## HfSb4Rh (P1, #1)
ML-DFT-r2SCAN results
mean linear CTE at room temperature: 9.8 10⁻⁶/K

## RbIrPoO6 (P312, #149)
ML-r²SCAN, quasi-harmonic to first order results
direction-averaged linear expansion coefficient α_L(300 K) computed with the r2SCAN functional: 11.5 10⁻⁶/K

## Nb5Ge3B (P63/mcm, #193)
ML-r²SCAN, quasi-harmonic to first order results
direction-averaged linear expansion coefficient α_L(300 K) computed with the r2SCAN functional: 7.4 10⁻⁶/K

## BeBi2O4 (R-3, #148)
ML-r²SCAN, quasi-harmonic to first order results
direction-averaged linear expansion coefficient α_L(300 K) computed with the r2SCAN functional: 6.8 10⁻⁶/K

## Bi2SiO5 (P21/c, #14)
ML-DFT-r2SCAN results
mean linear CTE at room temperature: 9.1 10⁻⁶/K

## Ag2SbBS4 (Pmn21)
ML-r²SCAN+rVV10, quasi-harmonic to first order results
direction-averaged linear expansion coefficient α_L(300 K) computed with the r2SCAN functional: 11.8 10⁻⁶/K

## TaB (P-6m2, #187)
ML-DFT-r2SCAN results
mean linear CTE at room temperature: 4.7 10⁻⁶/K

## ScTi4V5 (Immm, #71)
ML-r²SCAN, quasi-harmonic to first order results
direction-averaged linear expansion coefficient α_L(300 K) computed with the r2SCAN functional: 9.3 10⁻⁶/K